Predictions of a model fitted to DFT for known or invented materials (not calculations).

| Compound | Symmetry | System | Theory | Remark | Result |
|---|---|---|---|---|---|
| Lu2ThSiTe4N2 | Cmc21 | - | ML-hybrid DFT (HSE06) | - | predicted band gap 1.37 eV |
| Ge4Te3S | P-4m2 | (110) surface | ML-DFT (r2SCAN) | - | IP 4.66 eV |
| SrCa2F6 (01-11) | P-3m1 | from the bulk band edges | ML-hybrid DFT (HSE06) | - | IP 9.37 eV |
| a-In0.46La0.43Al0.11O1.186N0.209 | - | - | ML-DFT (r2SCAN) | a learned potential made the glass | zero-frequency dielectric constant 21.0 |
| amorphous Hf51Al32La17 oxide | - | - | ML-r2SCAN+rVV10 | a learned potential made the glass | modulus of elasticity 131 GPa |
| PtAl(110) contact on GaTe(20-1) | - | - | ML-r2SCAN+rVV10 with HSE06 band edges | this method failed a lab check | electron injection barrier 0.79 eV |
| La0.5Bi0.5Al0.75Sc0.25O3/Ba0.5Ca0.5Sn0.75Ge0.25O3 heterostructure grown on KTaO3(001) | - | - | an ML model of a dielectric-dependent hybrid + SOC | this method failed a lab check | conduction band offset ΔEc (positive if lower in the first layer) -1.46 eV |
| MgRhAu2 | P4/mmm | - | ML-DFT (r2SCAN) | - | ΔHf -0.35 eV per atom |
| Ag2ZnSiS4 | Pc | Pm on Zn's site, in the growth that favours it most | ML-r2SCAN with HSE06 band edges | further charges may be stable | midgap formation energy 1.47 eV |
| BaZn2(PO4)2 | P21/c | - | ML-DFT (r2SCAN) | - | Tr(κL)/3 of the isotopically pure material at 300 K (BTE, r2SCAN functional) 1.12 W m⁻¹ K⁻¹ |
| Zr3Fe2Si3 | Cmcm | - | ML-DFT (r2SCAN) | without LO-TO splitting | top zone-centre optical mode 413 cm⁻¹ |
| a-B₂₃.₃Si₁₂.₅Al₇.₃O₂₈.₄N₂₈.₄ | - | - | ML-DFT (r2SCAN) | a learned potential made the glass | zero-frequency dielectric constant 5.65 |
| SrWO3 | C2/c | H in an interstitial position | an ML model of the study of a defect (r2SCAN, against HSE06's band edges) | further charges may be stable | ΔHf of the defect at EF = E_VBM + Eg/2 in its most favorable growth limit 1.33 eV |
| amorphous In92Al5Zn3 oxide | - | - | ML-DFT (r2SCAN) | a learned potential made the glass | zero-frequency dielectric constant 15.7 |
| SiO2/HfO2 (amorphous, oxide dipole layer with Ag/U = 75/25) | - | - | ML-DFT (r2SCAN) | a learned potential made the glass; this method failed a lab check; the HfO2 is largely crystalline | Vth shift -0.714 V |
| a-(MgO)0.802(Al2O3)0.144(Ta2O5)0.054 | - | - | ML-DFT (r2SCAN) | a learned potential made the glass | energy of formation (E_form) -2.91 eV per atom |
| a-(ZrO2)0.492(SnO2)0.482(Al2O3)0.026 | - | - | ML-r2SCAN+rVV10 | a learned potential made the glass | formation energy relative to the pure elements -2.72 eV per atom |
| UO2(SO4) | C2/m | - | ML-r2SCAN+rVV10 | - | electron effective mass m* 28 m_e |
| CaNi7Pt56 | Fm-3m | - | ML-DFT (r2SCAN) | - | compression modulus 250 GPa |
| Zr5Te4 contact on In2AsP(110) | - | - | ML-r2SCAN with HSE06 band edges | this method failed a lab check | electron injection barrier -0.07 eV |
| a-Ge27P4Se15S54 | - | - | ML-r2SCAN+rVV10 | a learned potential made the glass | formation energy relative to the pure elements -0.22 eV per atom |
| PaAs(100) contact on Ge(110), coincidence cell 2 | - | - | ML-r2SCAN+rVV10 with HSE06 band edges | this method failed a lab check | electron injection barrier 0.78 eV |
| a-Si0.9B0.1O1.079N0.581 | - | - | ML-r2SCAN+rVV10 | a learned potential made the glass | formation energy relative to the pure elements -2.16 eV per atom |
| Li4O(O2) | P-6m2 | - | ML-DFT (r2SCAN) | - | high-frequency dielectric constant ε∞ 2.84 |
| KSnGeTaO6 | R3m | - | ML-DFT (r2SCAN) | - | predicted band gap 2.98 eV |
| GdAu3O6 | I41/a | Be replacing Au | ML-PBE0 | further charges may be stable | transition level ε(+/0) measured from the VBM 0.49 eV |
| Al3Zn6NiRh2 | P-3m1 | - | ML-DFT (r2SCAN) | - | ωp 5.45 eV |
| Cu6Ni3Ag2O14 (0001) | R-3 | - | ML-DFT (r2SCAN) | - | WF 5.59 eV |
| AgPtO3 | Fd-3m | - | ML-DFT (r2SCAN) | - | modulus of rigidity (G) 50 GPa |
| Li3VFe2Co12Si25 | Pm-3m | - | ML-DFT (r2SCAN) | - | direction-averaged coefficient of linear thermal expansion (CLTE) at 300 K 9.4 10⁻⁶/K |
| NdRhO3(100)/hexagonal MoTe2(0001) heterostructure | - | - | ML-r2SCAN+rVV10 with HSE06 band edges | 4f levels left out | valence band offset ΔEv (positive if lower in the substrate) -0.44 eV |
| K2PdO3 | Cm | - | ML-DFT (r2SCAN) | - | ΔHf -1.13 eV per atom |